These calculated values have been blurred a little, so none is exact

Formula	Space group	System	Functional	Result
polar orthorhombic hafnium dioxide	Pca2_1	nearest-neighbor Va_O–Sr_Hf pair	approximate hybrid DFT (HSE06)	binding energy (positive if they attract) (between neutral defects) 7.07 eV
4H-silicon carbide	-	nearest-neighbor F_i–S_C pair	approximate hybrid DFT (HSE06)	binding energy (positive if they attract) (Fermi level at mid-gap) 1.14 eV